Learned estimates of DFT results for real and hypothetical materials (not first-principles results).

ML-DD-RSH-CAM run on MgSmON [P42/ncm], N vacancy (remark: further charges may be stable; 4f levels left out) finished: transition level above valence band (0/-1) = 2.7 eV
ML-DFT (r2SCAN) run on PbSi₃O₈ [P3₂21, #154], Tl at the Pb position (remark: further charges may be stable) finished: transition level above valence band (0/-1) = 2.0 eV